Estimated by a model fitted to DFT

surrogate r²SCAN+rVV10 predicts that niobium monoxide (100) on a LaAsTe(101) substrate (remark: this method failed a lab check: work of separation) has a work of separation (WoS) of 1.63 J/m^2. surrogate r²SCAN+rVV10 gives hexagonal cadmium selenide (0001)A on an Al5C3N(0001) substrate a work of separation (WoS) of 0.42 J/m^2. surrogate r²SCAN+rVV10 gives TiGa3(001) on a scandium monogermanide (111) substrate a work of separation (WoS) of 2.26 J/m^2. surrogate r²SCAN+rVV10 predicts that monoclinic molybdenum dioxide (010) on an yttrium monosilicide (010) substrate has a work of separation (WoS) of 2.06 J/m^2. surrogate r²SCAN+rVV10 gives Cu3Sn(021) on a triiron aluminide (110) substrate a work of separation (WoS) of 3.23 J/m^2. surrogate r²SCAN+rVV10 predicts that Pm-3m BaNbO3(100) on Pbam PbZrO3(100) (remark: this method failed a lab check: work of separation) has a work of separation (WoS) of 1.32 J/m^2. surrogate r²SCAN+rVV10 predicts that Fm-3m CaF2(110) on Fm-3m LiH(100) has a work of separation (WoS) of 0.67 J/m^2. surrogate r²SCAN+rVV10 predicts that nickel monoaluminide (110) on fluorite-structured nickel disilicide (111) (remark: this method has passed no lab check, and failed one on pairs that react) has an interfacial cleavage energy of 2.47 J/m^2. surrogate r²SCAN+rVV10 predicts that SrTl(100) on a zinc(0001) substrate has a work of separation (WoS) of 1.45 J/m^2. surrogate r²SCAN+rVV10 predicts that ruthenium diselenide (100) on a zinc orthostannate (001) [spinel (100)] substrate has a work of separation (WoS) of 0.88 J/m^2. surrogate r²SCAN+rVV10 predicts that niobium-germanium(110) on a hafnium dodecaboride (110) substrate has a work of separation (WoS) of 5.95 J/m^2. surrogate r²SCAN+rVV10 gives lanthanum oxysulfide (0001) on a Rb2PtS2(011) substrate a work of separation (WoS) of 0.42 J/m^2. surrogate r²SCAN+rVV10 gives indium(001) on a titanium monosilicide (210) substrate a work of separation (WoS) of 1.47 J/m^2. surrogate r²SCAN+rVV10 gives SmRh(111) on a ruthenium aluminide (111) substrate a work of separation (WoS) of 4.28 J/m^2. surrogate r²SCAN+rVV10 gives trinickel boride (011) on a ruthenium(10-11) substrate a work of separation (WoS) of 4.77 J/m^2. surrogate r²SCAN+rVV10 gives lithium(100) on a diiron boride (101) substrate a work of separation (WoS) of 2.42 J/m^2. surrogate r²SCAN+rVV10 predicts that sodium lutetium sulfide (10-14) on a copper aluminum disulfide (110) substrate has a work of separation (WoS) of 0.75 J/m^2. surrogate r²SCAN+rVV10 predicts that chromium tetraboride (101) on a bismuth oxychloride (001) substrate (remark: this method failed a lab check: work of separation) has a work of separation (WoS) of 0.7 J/m^2. surrogate r²SCAN+rVV10 gives I4/mcm Ta2Si(211) on Fm-3m YSb(100) a work of separation (WoS) of 2.06 J/m^2. surrogate r²SCAN+rVV10 predicts that niobium(110) on a tungsten disilicide (101) substrate has a work of separation (WoS) of 4.33 J/m^2. surrogate r²SCAN+rVV10 gives Zr5Te4(100) on a hafnium dihydride (112) substrate a work of separation (WoS) of 0.85 J/m^2. surrogate r²SCAN+rVV10 predicts that scandium monosilicide (111) on a lead(100) substrate has a work of separation (WoS) of 1.17 J/m^2. surrogate r²SCAN+rVV10 predicts that P-6m2 GaSe(0001) on Fm-3m Rb2O(111) has a work of separation (WoS) of 0.3 J/m^2. surrogate r²SCAN+rVV10 gives Pm-3m FeNi3(110) on P21/m TaSe3(10-2) a work of separation (WoS) of 2.36 J/m^2. surrogate r²SCAN+rVV10 predicts that P-3m1 SiTe2(0001) on Pm-3m Ni3Si(111) has a work of separation (WoS) of 1.53 J/m^2. surrogate r²SCAN+rVV10 gives niobium carbide (100) on a Sr4As2O(001) substrate (remark: this method failed a lab check: work of separation) a work of separation (WoS) of 0.75 J/m^2. surrogate r²SCAN+rVV10 predicts that vanadium nitride (100) on a LiZn(110) substrate has a work of separation (WoS) of 1.54 J/m^2. surrogate r²SCAN+rVV10 predicts that tantalum nitride (10-10) [P-62m] on a tungsten carbide (11-20) substrate has a work of separation (WoS) of 7.57 J/m^2. surrogate r²SCAN+rVV10 gives tetragonal germanium dioxide (101) on a lead metaantimonate (11-20) substrate a work of separation (WoS) of 1.23 J/m^2. surrogate r²SCAN+rVV10 gives indium(110) on a trigonal germanium dioxide (10-11) substrate (remark: this method failed a lab check: work of separation) a work of separation (WoS) of 1.54 J/m^2. surrogate r²SCAN+rVV10 predicts that TbMg(100) on a copper antimony disulfide (001) substrate (remark: this method failed a lab check: work of separation) has a work of separation (WoS) of 3.73 J/m^2. surrogate r²SCAN+rVV10 gives F-43m LiAlGe(110) on Pbcn Rh2S3(010) a work of separation (WoS) of 1.9 J/m^2.